Approximate values from a learned model for known or invented materials (not calculations).

When a (011)-oriented orthorhombic TaW$_{2}$Si$_{6}$ surface (space group C222, No. 21) is calculated with ML-r²SCAN, the work function is 4.69 eV.